Approximate values from a learned model (not calculations).

crystal, method, GB segregation free energy [eV]
Be in Al at 400 K, ML-DFT-r2SCAN, -0.39
P impurity in HCP Co at T = 600 K, ML-DFT-r2SCAN, -0.79
Zn in Au at 800 K, ML-DFT-r2SCAN, -0.19
Re in the Pt matrix (T = 750 K), ML-DFT-r2SCAN, 0.00
Y in the Al matrix (T = 650 K), ML-DFT-r2SCAN, -0.92
S in the Au matrix (T = 500 K), ML-DFT-r2SCAN, -0.69
H in the Pt matrix (T = 800 K), ML-DFT-r2SCAN, -0.12
Fe in the Al matrix (T = 500 K), ML-DFT-r2SCAN, -0.36
Ti in Au at 400 K, ML-DFT-r2SCAN, -0.15
In in Pd at 600 K, ML-DFT-r2SCAN, -0.10
As in the Rh matrix (T = 900 K), ML-DFT-r2SCAN, -0.83
Re in the Ni matrix (T = 850 K), ML-DFT-r2SCAN, -0.16